Neural-network predictions for possibly hypothetical materials (not simulated directly):

ML-r2SCAN gives a (001) slab of triclinic Cs1 O4 Re1 (P-1) (from the bulk band edges) an ionization potential of 7.4 eV. ML-r2SCAN gives a (101) slab of orthorhombic Al1 K1 Na2 O3 (Pnma) (from the bulk band edges) an ionization potential of 3.6 eV. ML-HSE06 predicts that the (321) surface of SrTe (Pm-3m) (from the bulk band edges) has an ionization potential of 4.1 eV. ML-r2SCAN gives a (110) slab of triclinic In2 K4 S5 (P-1) (from the bulk band edges) an ionization potential of 4.5 eV. ML-r2SCAN gives a (0001) slab of rhombohedral Ca1 Mn1 N3 Na3 (R-3) (from the bulk band edges) an ionization potential of 2.4 eV. ML-HSE06 predicts that a (105) slab of orthorhombic Ac2 H1 Li1 S3 (Immm) (from the bulk band edges) has an ionization potential of 5.4 eV. ML-HSE06 gives a (100) slab of cubic Br1 K6 O5 Sb1 (F-43m) (from the bulk band edges) an ionization potential of 3.9 eV. ML-r2SCAN+U gives a (01-18) slab of rhombohedral Ge1 Mn1 O6 Te1 (R-3m) (from the bulk band edges) an ionization potential of 7.1 eV. ML-HSE06 gives a (010) slab of monoclinic Al4 Be2 Cu3 La1 Se11 (Cc) (from the bulk band edges) an ionization potential of 5.8 eV. ML-HSE06 predicts that a (110) slab of orthorhombic Br1 F3 O3 Ti1 (Aem2) (from the bulk band edges) has an ionization potential of 9.8 eV. ML-r2SCAN predicts that a (001) slab of triclinic Ba6 Bi4 O21 Se3 (P-1) (from the bulk band edges) has an ionization potential of 4.4 eV. ML-HSE06 predicts that a (011) slab of monoclinic Cr1 Ni1 O4 (P21/c) (from the bulk band edges) has an ionization potential of 8.9 eV. ML-HSE06 gives a (130) slab of orthorhombic Hf1 S3 (Cmcm) (from the bulk band edges) an ionization potential of 6.3 eV. ML-HSE06 gives the (110) surface of In4SnO7 (Pmn21) (from the bulk band edges) an ionization potential of 6.3 eV. ML-r2SCAN+rVV10 gives a (10-1) slab of triclinic F10 H1 N1 Pb2 (P-1) (from the bulk band edges) an ionization potential of 8.6 eV. ML-HSE06 predicts that the (101) surface of Y2O(PO4) (P-1) (from the bulk band edges) has an ionization potential of 6.0 eV. ML-r2SCAN+rVV10 gives the (12-32) surface of FrBrCl2 (R-3m) (from the bulk band edges) an ionization potential of 6.4 eV. ML-r2SCAN+rVV10 predicts that the (101) surface of RbCd4As3 (P4/mmm) (from the bulk band edges) has an ionization potential of 3.6 eV. ML-r2SCAN predicts that a (001) slab of orthorhombic La3 N1 Se3 (Pnma) (from the bulk band edges) has an ionization potential of 5.5 eV. ML-r2SCAN predicts that a (10-10) slab of hexagonal Ga1 Gd3 Mn1 S7 (P63) (from the bulk band edges) has an ionization potential of 5.4 eV. ML-r2SCAN+rVV10 gives a (001) slab of monoclinic ordered ZnTe0.6Se0.4 (P21) (from the bulk band edges) an ionization potential of 5.5 eV. ML-r2SCAN gives a (110) slab of tetragonal Nb1 O4 V1 (I41md) (from the bulk band edges) an ionization potential of 6.0 eV. ML-HSE06 gives the (31-1) surface of CsRbCO3 (C2/c) (from the bulk band edges) an ionization potential of 5.0 eV. ML-HSE06 gives the (110) surface of AgSrVO4 (Pnma) (from the bulk band edges) an ionization potential of 7.2 eV. ML-r2SCAN+rVV10 gives a (001) slab of orthorhombic Mo1 Rb2 Se4 (Pnma) (from the bulk band edges) an ionization potential of 4.8 eV. ML-r2SCAN gives a (311) slab of cubic Cd1 Co2 Te4 (Fd-3m) (from the bulk band edges) an ionization potential of 4.9 eV. ML-r2SCAN gives a (11-1) slab of monoclinic F7 Nb1 Sr1 (P21/m) (from the bulk band edges) an ionization potential of 9.9 eV. ML-r2SCAN gives the (01-11) surface of BaZn2N2 (P-3m1) (from the bulk band edges) an ionization potential of 2.6 eV. ML-r2SCAN gives a (0001) slab of rhombohedral Ca1 F6 Sn1 (R-3) (from the bulk band edges) an ionization potential of 10.7 eV. ML-r2SCAN+rVV10 gives a (021) slab of triclinic C12H8Br2CuN2O5 (P-1) (from the bulk band edges) an ionization potential of 5.9 eV. ML-HSE06 predicts that a (103) slab of Ruddlesden-Popper Sr2MnO4 (from the bulk band edges) has an ionization potential of 6.3 eV. ML-r2SCAN gives a (10-2) slab of monoclinic O12 P2 Sr2 Ta1 V1 (P21/c) (from the bulk band edges) an ionization potential of 7.7 eV.